Formula, Symmetry, Theory, Estimated bandgap energy [eV]
KCoRhSe3, P21/m, ML-TASK, 0.80
Pd5Sc2La5, C2/m, ML-DFT (r2SCAN), 0.00